Machine-learning estimates for known or invented materials:

ML-r²SCAN run on (001) NFO surface (P2/c, No. 13) finished: IP = 5.7 eV
ML-r²SCAN run on Gd2Zr2O7 (Fd-3m), (331) surface finished: IP = 5.6 eV
ML-r²SCAN run on (110) IrBS₂ surface (I4̄2d, No. 122) finished: IP = 5.2 eV
ML-r²SCAN run on (101̄1) magnesium arsenide surface (P3̄m1, No. 164) finished: IP = 4.0 eV
ML-r²SCAN+rVV10 run on (001) K₂MgSiTe₄ surface (I4̄2m, No. 121) finished: IP = 4.1 eV
ML-r²SCAN+rVV10 run on (001) calcium fluoroberyllate surface (I4₁/amd, No. 141) finished: IP = 9.3 eV
ML-r²SCAN run on (001) CaBi₂O₅ surface (C2/c, No. 15) finished: IP = 5.2 eV
ML-r²SCAN run on (001) PbMgSrO₃ surface (Pnma, No. 62) finished: IP = 4.4 eV
ML-r²SCAN+rVV10 run on (132) ordered Zn₁.₅Hg₀.₅In₂Te₂S₃ surface (P1̄, No. 2) finished: IP = 5.9 eV
ML-r²SCAN run on ZnSiAs2 (C222), (201) surface finished: IP = 5.3 eV
ML-r²SCAN+rVV10 run on Mg2GaSbS2 (Cmc21), (130) surface finished: IP = 5.3 eV
ML-r²SCAN run on (0001) ordered Ga₀.₂₅In₁.₇₅O₃ surface (R3̄, No. 148) finished: IP = 6.6 eV
ML-r²SCAN run on (010) Cd₂ZnSe₃ surface (Imm2, No. 44) finished: IP = 6.0 eV
ML-r²SCAN run on Rb3PdF6 (P21/c), (110) surface finished: IP = 4.7 eV
ML-r²SCAN+rVV10 run on (010) PdZr₂S₄ surface (Cm, No. 8) finished: IP = 5.4 eV
ML-r²SCAN+rVV10 run on (112̄0) K₄SrH₆ surface (R3̄c, No. 167) finished: IP = 4.0 eV
ML-GGA-PBEsol run on (010) Lu₃O₄Br surface (Cmcm, No. 63) finished: IP = 6.9 eV
ML-r²SCAN run on Zn2Ge3O8 (C2/m), (100) surface finished: IP = 6.6 eV
ML-r²SCAN run on (311) Al₅Co₅Cu₂O₁₆ surface (C2/c, No. 15) finished: IP = 5.0 eV
ML-r²SCAN+rVV10 run on (0001) ZrSn₂Se₆ surface (P3̄m1, No. 164) finished: IP = 6.1 eV
ML-r²SCAN+U run on (510) CuSr₄O₅ surface (Pnnm, No. 58) finished: IP = 3.4 eV
ML-r²SCAN run on Mg2TiO4 (C2), (30-1) surface finished: IP = 6.2 eV
ML-r²SCAN+rVV10 run on (010) Rb₁₂Ti₃Tl₈Ge₂O₂₀ surface (P1̄, No. 2) finished: IP = 3.6 eV
ML-r²SCAN run on (010) KTaO₂F₂ surface (Pbcm, No. 57) finished: IP = 5.1 eV